Machine-learning estimates for known or invented materials (not simulated directly).

Ag3 Au4 Zn2 (C2/m) by ML-r²SCAN => reflectivity (650 nm) 90.5 %
Ga1 Mg3 Sn2 (C2/c) by ML-r²SCAN => reflectivity (650 nm) 75.6 %
Au4 Ni1 Sc5 (P4/mmm) by ML-r²SCAN => reflectivity (650 nm) 46.8 %
Mg1 Pd1 Zn4 (Cmcm) by ML-r²SCAN => reflectivity (650 nm) 79.0 %
Al1 Pt5 Sb1 (P4/mmm) by ML-r²SCAN => reflectivity (650 nm) 67.2 %
Ca1 In2 Ir8 Li2 (Pmm2) by ML-r²SCAN => reflectivity (650 nm) 64.1 %
La4Sb2N2Se (C2/m) by ML-r2SCAN+rVV10 => reflectivity (650 nm) 29.3 %
Al1 Ga1 Pt1 Sc2 (P4/mmm) by ML-r²SCAN => reflectivity (650 nm) 56.2 %